ML-r2SCAN+rVV10 predicts that a K3P (0001)/MgGeN2 (010) stack (remark: this method failed a lab check) has a W_sep of 0.7 J m-2.
ML-r²SCAN gives an Al3Tl/SiO2 gate stack (remark: a learned potential made the glass) an unrelaxed work of separation of 0.3 J m-2.
ML-r²SCAN predicts that TaAl3 on c-BN(001) has an interfacial energy σ of 3.2 J m-2.
ML-r2SCAN+rVV10 with HSE06 band edges predicts that monolayer Bi2Se3 on Ti3C2Cl2 (remark: this method failed a lab check) has a Schottky barrier Φn of -0.6 eV.
ML-r2SCAN+rVV10 gives Lu2OS2 (Pnma, orthorhombic) (for T = 300 K) a lattice thermal conductivity κ_pure of isotopically pure material of 4 W/m-K.
ML-r²SCAN predicts that TiO2(100) (P42/mnm, tetragonal) has an E_surf of 0.9 J m-2.
ML-r²SCAN predicts that TiIrSn (P-62m, hexagonal) has a ΔHf of -0.6 eV per atom.
ML-r²SCAN predicts that BaBeGeO4 (P-1, triclinic) (for T = 300 K) has a lattice thermal conductivity κ_pure of isotopically pure material of 3.2 W/m-K.
ML-r²SCAN predicts that amorphous Sn69Si21Zn10 oxide (remark: a learned potential made the glass) has a static dielectric constant ε0 of 12.
ML-DD-RSH-CAM predicts that a sulfur interstitial in Al12Cr2Ag2Ge3S16 (P-1, triclinic) (remark: further charges may be stable) has an ε(+1/0) − Ev of 0.7 eV.
ML-r2SCAN+rVV10 predicts that amorphous As65Zn28Ga7 oxide (remark: a learned potential made the glass) has a mass density ρm of 4.5 g/cc.
ML-r2SCAN+rVV10 with HSE06 band edges predicts that Al on Sb's site in Sb2S3 (P-1) (in the growth that favours it most) (remark: further charges may be stable) has a formation energy (EF = Eg/2) of 1.6 eV.
ML-r2SCAN+rVV10 predicts that the (100) surface plane of Cu(CO)(HTaO4) (P21/c, monoclinic) has a VBM depth below vacuum of 6.8 eV.
ML-r²SCAN gives melt-quenched amorphous Ge23As19Te9Se49 (at.%) (remark: a learned potential made the glass) a static dielectric constant ε0 of 11.
ML-GGA-PBEsol predicts that Mn3PtN (P-42m, tetragonal) has an electron-phonon resistivity at 300 K of 75 μΩ cm.
ML-r²SCAN predicts that Ca2AlGe (Cmcm, orthorhombic) has a bulk modulus of 44 GPa.